Machine-learning estimates, not calculations

Q: What does ML-estimated r²SCAN+rVV10 give for the NbGa3(101)/HfIr3(100) interface?
A: The work of separation is 4.72 J/m².

Q: What does ML-estimated r²SCAN+rVV10 give for the Bi3Se4(0001)/Cs2PbCl6(111) interface (remark: this method failed a lab check: work of separation)?
A: The work of separation is 0.26 J/m².

Task: estimate the ML-estimated r²SCAN+rVV10 result for NiAl(110) on BaO-ended BaTiO3(001) (cubic perovskite structure) (remark: this method failed a lab check: a work of adhesion's change between two substrates).
Answer: work of separation 0.75 J/m²

Task: estimate the ML-estimated r²SCAN+rVV10 result for the V3S(110)/Mo5Si3(100) interface.
Answer: work of separation 4.19 J/m²